Output of a DFT surrogate for known or invented materials (not calculations).

largely disordered La<sub>3</sub>Cu gate on a-HfO<sub>2</sub> | ML-DFT (r2SCAN) (remark: a learned potential made the glass) | unrelaxed work of separation: 3.6 J/m²
largely disordered NRu on amorphous HfO2 | ML-DFT (r2SCAN) (remark: a learned potential made the glass) | unrelaxed work of separation: 2.0 J/m²
FeHf gate on a-ZrO<sub>2</sub> | ML-DFT (r2SCAN) (remark: a learned potential made the glass) | unrelaxed work of separation: 3.9 J/m²
crystalline Ta3TlN4 deposited on amorphous HfO2 | ML-DFT (r2SCAN) (remark: a learned potential made the glass) | unrelaxed work of separation: 1.2 J/m²
crystalline IrOs gate on a-HfO<sub>2</sub>, with 2 interfacial O atoms per nm² | ML-DFT (r2SCAN) (remark: a learned potential made the glass) | unrelaxed work of separation: 1.8 J/m²
TlTi gate on a-ZrO<sub>2</sub> | ML-DFT (r2SCAN) (remark: a learned potential made the glass) | unrelaxed work of separation: 1.8 J/m²
crystalline MoVN2 on amorphous HfSiO4 with 7 O/nm² between them | ML-DFT (r2SCAN) (remark: a learned potential made the glass) | unrelaxed work of separation: 2.1 J/m²
crystalline Pb gate on a-HfSiO<sub>4</sub> | ML-DFT (r2SCAN) (remark: a learned potential made the glass) | unrelaxed work of separation: 0.2 J/m²
largely disordered Zn3Ca on amorphous Al2O3 | ML-DFT (r2SCAN) (remark: a learned potential made the glass) | unrelaxed work of separation: 2.3 J/m²
CrPt gate on a-HfO<sub>2</sub>, with 4.5 interfacial O atoms per nm² | ML-DFT (r2SCAN) (remark: a learned potential made the glass) | unrelaxed work of separation: 3.0 J/m²
crystalline Mo<sub>3</sub>ZrN<sub>4</sub> gate on a-Al<sub>2</sub>O<sub>3</sub>, with 2 interfacial O atoms per nm² | ML-DFT (r2SCAN) (remark: a learned potential made the glass) | unrelaxed work of separation: 3.0 J/m²
NbPt gate on a-HfSiO<sub>4</sub> | ML-DFT (r2SCAN) (remark: a learned potential made the glass) | unrelaxed work of separation: 1.7 J/m²
Re<sub>3</sub>Ta gate on a-HfO<sub>2</sub> | ML-DFT (r2SCAN) (remark: a learned potential made the glass) | unrelaxed work of separation: 3.2 J/m²
MoTa gate on a-ZrO<sub>2</sub> | ML-DFT (r2SCAN) (remark: a learned potential made the glass) | unrelaxed work of separation: 3.3 J/m²
Sn3Zn on amorphous HfSiO4 | ML-DFT (r2SCAN) (remark: a learned potential made the glass) | unrelaxed work of separation: 0.3 J/m²
RhZr on amorphous SiO2 | ML-DFT (r2SCAN) (remark: a learned potential made the glass) | unrelaxed work of separation: 2.1 J/m²
Be3Ni on amorphous ZrO2 | ML-DFT (r2SCAN) (remark: a learned potential made the glass) | unrelaxed work of separation: 3.3 J/m²
MgSi on amorphous SiO2 | ML-DFT (r2SCAN) (remark: a learned potential made the glass) | unrelaxed work of separation: 1.4 J/m²
crystalline Mo3AlN4 on amorphous ZrO2 with 4.5 O/nm² between them | ML-DFT (r2SCAN) (remark: a learned potential made the glass) | unrelaxed work of separation: 4.5 J/m²
crystalline HfNbN<sub>2</sub> gate on a-ZrO<sub>2</sub> | ML-DFT (r2SCAN) (remark: a learned potential made the glass) | unrelaxed work of separation: 1.8 J/m²
Hf3Be on amorphous Al2O3 | ML-DFT (r2SCAN) (remark: a learned potential made the glass) | unrelaxed work of separation: 3.8 J/m²
CaZr gate on a-HfO<sub>2</sub> | ML-DFT (r2SCAN) (remark: a learned potential made the glass) | unrelaxed work of separation: 3.0 J/m²
W<sub>3</sub>Ni gate on a-ZrO<sub>2</sub> | ML-DFT (r2SCAN) (remark: a learned potential made the glass) | unrelaxed work of separation: 3.0 J/m²
IrN gate on a-HfO<sub>2</sub> | ML-DFT (r2SCAN) (remark: a learned potential made the glass) | unrelaxed work of separation: 2.0 J/m²
TiC gate on a-ZrO<sub>2</sub> | ML-DFT (r2SCAN) (remark: a learned potential made the glass) | unrelaxed work of separation: 2.0 J/m²
largely disordered Bi3Ru on amorphous ZrO2 | ML-DFT (r2SCAN) (remark: a learned potential made the glass) | unrelaxed work of separation: 0.3 J/m²
largely disordered Al<sub>3</sub>Ru gate on a-ZrO<sub>2</sub>, with 2 interfacial O atoms per nm² | ML-DFT (r2SCAN) (remark: a learned potential made the glass) | unrelaxed work of separation: 3.4 J/m²
crystalline Ta<sub>3</sub>Pt gate on a-Al<sub>2</sub>O<sub>3</sub>, with 7 interfacial O atoms per nm² | ML-DFT (r2SCAN) (remark: a learned potential made the glass) | unrelaxed work of separation: 2.1 J/m²
crystalline Mg<sub>3</sub>Pd gate on a-ZrO<sub>2</sub> | ML-DFT (r2SCAN) (remark: a learned potential made the glass) | unrelaxed work of separation: 2.3 J/m²
AlPb gate on a-Al<sub>2</sub>O<sub>3</sub> | ML-DFT (r2SCAN) (remark: a learned potential made the glass) | unrelaxed work of separation: 0.8 J/m²
W3V on amorphous ZrO2 | ML-DFT (r2SCAN) (remark: a learned potential made the glass) | unrelaxed work of separation: 3.3 J/m²
CoTa gate on a-Al<sub>2</sub>O<sub>3</sub> | ML-DFT (r2SCAN) (remark: a learned potential made the glass) | unrelaxed work of separation: 2.6 J/m²